Values estimated by a neural network for possibly hypothetical materials:

ML-r2SCAN+U run on monoclinic Nd5Ni2O12 in C2 finished: phonon free energy F_ph(50 K) = 61 meV/atom
ML-DFT (r2SCAN) run on SrTaF7 in Cccm finished: phonon free energy F_ph(50 K) = 53 meV/atom
ML-DFT (r2SCAN) run on hexagonal AsInOSr in P6_3mc finished: phonon free energy F_ph(50 K) = 34 meV/atom
ML-DFT (r2SCAN) run on NaHTeO3 in P212121 finished: phonon free energy F_ph(50 K) = 97 meV/atom
ML-DFT (r2SCAN) run on monoclinic Ca2O11Rh2SiZr2 in P2_1 finished: phonon free energy F_ph(50 K) = 72 meV/atom
ML-DFT (r2SCAN) run on rhombohedral ClNSr2 in R-3m finished: phonon free energy F_ph(50 K) = 33 meV/atom
ML-r2SCAN+U+rVV10 run on tetragonal As2Mn3O9 in P4bm finished: phonon free energy F_ph(50 K) = 74 meV/atom
ML-DFT (r2SCAN) run on cubic As4MnV2 in Fd-3m finished: phonon free energy F_ph(50 K) = 34 meV/atom
ML-DFT (r2SCAN) run on tetragonal BiLaZr in I4/mmm finished: phonon free energy F_ph(50 K) = 19 meV/atom
ML-DFT (r2SCAN) run on orthorhombic Nb2O5 in Pmmn finished: phonon free energy F_ph(50 K) = 71 meV/atom
ML-r2SCAN+rVV10 run on rhombohedral As2S6Te in R3 finished: phonon free energy F_ph(50 K) = 35 meV/atom
ML-r2SCAN+rVV10 run on triclinic CoFeMg3S5 in P1 finished: phonon free energy F_ph(50 K) = 42 meV/atom
ML-r2SCAN+U run on tetragonal AlFeO6Pd2 in P4/mmm finished: phonon free energy F_ph(50 K) = 70 meV/atom
ML-r2SCAN+rVV10 run on CsSmCdS3 in Cmcm finished: phonon free energy F_ph(50 K) = 27 meV/atom
ML-DFT (r2SCAN) run on tetragonal La5Ni2Sb in I4/mcm finished: phonon free energy F_ph(50 K) = 14 meV/atom
ML-DFT (r2SCAN) run on trigonal AsLa3Te2 in P-3m1 finished: phonon free energy F_ph(50 K) = 19 meV/atom